Surrogate-model predictions for real and hypothetical materials (not simulated directly).

crystal	theory	remark	n-type SBH [eV]
Au(110)/α-In2Se3 monolayer (octahedral In down) junction	ML-r²SCAN+rVV10 with HSE06 band edges	this method failed a lab check	-0.49
monolayer α-In2Se3 (tetrahedral In down) on TiC(100)	ML-r²SCAN+rVV10 with HSE06 band edges	this method failed a lab check	0.55
In(101)/MoS2 monolayer junction	ML-r²SCAN+rVV10 with HSE06 band edges	this method failed a lab check	0.24
Ir(110)/arsenene monolayer junction	ML-r²SCAN+rVV10 with HSE06 band edges	this method failed a lab check	0.93
ZrC(100)/GeSe monolayer junction	ML-r²SCAN+rVV10 with HSE06 band edges	this method failed a lab check	1.08
monolayer TiS3 on HfN(100)	ML-r²SCAN+rVV10 with HSE06 band edges	this method failed a lab check	0.07
Sc(0001)/α-In2Se3 monolayer (octahedral In down) junction	ML-r²SCAN+rVV10 with HSE06 band edges	this method failed a lab check	0.13